Within ML-r2SCAN, the (110) face of Ca3Ag3Si2 [Cmcm] is found to have a surface energy of 0.83 J/m².

Within ML-r2SCAN+rVV10, a Cr(110) coating on TaSi2(11−21) (remark: this method failed a lab check) is found to have a work of separation of 4.13 J/m².